Surrogate-model predictions

Compound  Method  Remark  Separation work [J/m²]
Mo3Si(110) on top of Ag(110)  ML-estimated r2SCAN+rVV10  -  3.3
Fm-3m Al(100) on Fm-3m PmPo(100)  ML-estimated r2SCAN+rVV10  -  1.24
MgPd(110) on top of SiTe2(0001)  ML-estimated r2SCAN+rVV10  -  1.5
Bi3Se4(0001) on top of VNi3(101)  ML-estimated r2SCAN+rVV10  -  2.91
Zn(0001) on top of RbO(011)  ML-estimated r2SCAN+rVV10  this method failed a lab check: work of separation  0.38
Li(110) on top of CuBS2(110)  ML-estimated r2SCAN+rVV10  this method failed a lab check: work of separation  1.36
P-3m1 Rb2PtC2(10-10) on Pbcn BiVO4(010)  ML-estimated r2SCAN+rVV10  -  0.6
Ni3Se2(01-12) on top of HfB12(110)  ML-estimated r2SCAN+rVV10  -  2.38